Surrogate-model predictions

Calculations on Cmcm BaZnOS(010) on Cmcm Sr3Sn2O7(100) with ML-r2SCAN+rVV10 yield a work of separation of 0.45 J/m².
With ML-r2SCAN+rVV10, we obtain for the Ir(111)/Si-ended W5Si3(110) (W5Si3 type) interface (remark: this method has passed no lab check, and failed one on pairs that react) a work of separation of 4.28 J/m².
Calculations on cubic ThO2(110) deposited on tetragonal BaCu2O2(001) with ML-r2SCAN+rVV10 yield a work of separation of 1.28 J/m².
With ML-r2SCAN+rVV10, we obtain for hexagonal AlB2(10-12) deposited on cubic AuZn(110) a work of separation of 2.03 J/m².